Learned estimates of DFT results for possibly hypothetical materials (not simulated directly).

ML-HSE06 gives AlCr3In4Cl8O8 (#8) an estimated band gap of 3.52 eV.
ML-HSE06 predicts that Tm2Hf4CrBiO14 (#9) (remark: 4f levels left out) has an estimated band gap of 4.34 eV.
ML-HSE06 with spin-orbit coupling predicts that RbTaS5 (#14) has an estimated band gap of 2.40 eV.
ML-DD-r²SCANH with spin-orbit coupling predicts that Rb6Sc4Te6As3S9 (#12) has an estimated band gap of 1.19 eV.
ML-HSE06 predicts that Ba4Ac3Mg2Np3O18 (#14) has an estimated band gap of 2.94 eV.
ML-HSE06 gives Rb2KTiOCl5 (#107) an estimated band gap of 4.13 eV.
ML-HSE06 predicts that Cu10Si3Te12Rh3I4 (#217) has an estimated band gap of 0.03 eV.
ML-HSE06 gives Li2TaSbO6 (#17) an estimated band gap of 5.14 eV.
ML-DD-RSH-CAM with spin-orbit coupling predicts that Ca3Sn2S7 (#55) has an estimated band gap of 1.80 eV.
ML-HSE06 gives Ba3Mg2O5 (Immm) an estimated band gap of 3.12 eV.
ML-HSE06 predicts that KCuMgTe2 (#119) has an estimated band gap of 2.30 eV.
ML-HSE06 predicts that cesium hydroselenate (CsHSeO4) (#1) has an estimated band gap of 6.01 eV.
ML-HSE06+D3 predicts that Sc2OTe2 (#166) has an estimated band gap of 0.65 eV.
ML-HSE06 gives Sb2V2O7 (#12) an estimated band gap of 1.89 eV.
ML-G0W0 with spin-orbit coupling predicts that Bi2CuTaO6 (#14) has an estimated band gap of 2.25 eV.
ML-HSE06 gives SnSiO2F4 (#67) an estimated band gap of 5.17 eV.
ML-HSE06 predicts that ZnBeSc(PO4)F4 (#119) has an estimated band gap of 6.67 eV.
ML-HSE06 gives Y5MgTe4 (#87) an estimated band gap of 0.00 eV.
ML-HSE06 gives ZnTe2S2F10 (C2/c) an estimated band gap of 4.63 eV.
ML-HSE06 gives Mg4S2I3Br (#47) an estimated band gap of 3.61 eV.
ML-HSE06 predicts that Ba2SnF8 (Fd-3m) has an estimated band gap of 7.41 eV.
ML-HSE06 predicts that ZnBaS2 (#122) has an estimated band gap of 3.05 eV.
ML-DD-r²SCANH predicts that Gd3Sc14VTe7O20 (#6) has an estimated band gap of 1.95 eV.
ML-HSE06 predicts that CsInBr4 (#2) has an estimated band gap of 4.09 eV.